Surrogate-model predictions

formula	theory	remark	result
hexagonal NbN(10$\bar{1}$0)/A15 W(111) interface	estimated r2SCAN+rVV10	-	separation work 4.1 J m⁻²
Ag(110)/AlF$_3$(0001) interface	estimated r2SCAN+rVV10	this method failed a lab check: work of separation	separation work 0.3 J m⁻²
Zr$_3$AlN(010)/Zr$_5$Al$_3$C(10$\bar{1}$0) interface	estimated r2SCAN+rVV10	-	separation work 3.6 J m⁻²
Nb$_5$Se$_4$(110)/ScGe(010) interface	estimated r2SCAN+rVV10	-	separation work 1.3 J m⁻²
I41/amd ScPO4(110) on P2/c GdTaO4(010)	estimated r2SCAN+rVV10	-	separation work 1.1 J m⁻²
RuSi(100)/SnSe(010) [Cmcm] interface	estimated r2SCAN+rVV10	-	separation work 1.4 J m⁻²
Fd-3m YIr2(111) on Pbcm PbO(100)	estimated r2SCAN+rVV10	this method failed a lab check: work of separation	separation work 1.2 J m⁻²
YIr$_2$(100)/DyCl$_3$(001) interface	estimated r2SCAN+rVV10	this method failed a lab check: work of separation	separation work 1.2 J m⁻²
Zn(0001)/LaOBr(001) interface	estimated r2SCAN+rVV10	this method failed a lab check: a work of adhesion's change between two substrates	ideal work of separation (W$_{sep}$) 0.3 J m⁻²
Mo$_2$B(211)/Fe(110) interface	estimated r2SCAN+rVV10	-	separation work 5.2 J m⁻²
CuTe(001)/W$_2$C(010) interface	estimated r2SCAN+rVV10	-	separation work 1.7 J m⁻²
TaSb$_2$(20$\bar{1}$)/Ta$_3$Al$_2$C(100) interface	estimated r2SCAN+rVV10	-	separation work 2.2 J m⁻²
P21 HfZrO4(10-2) [ferroelectric hafnia (210)] on Pnnm RuP2(010)	estimated r2SCAN+rVV10	-	separation work 1.2 J m⁻²
Ho(0001)/YB$_2$(10$\bar{1}$1) interface	estimated r2SCAN+rVV10	-	separation work 2.7 J m⁻²
A15 W(100)/La$_2$O$_2$S(0001) interface	estimated r2SCAN+rVV10	this method failed a lab check: work of separation	separation work 2 J m⁻²
NiGe(101)/Ta(111) interface	estimated r2SCAN+rVV10	-	separation work 4.3 J m⁻²